Machine-learning estimates, not calculations

At the estimated HSE06 level, sodium at a hafnium site paired with tellurium on the oxygen site in monoclinic HfO2 shows a binding energy (positive if they attract) (Fermi level at the conduction band's bottom) of 0.76 eV.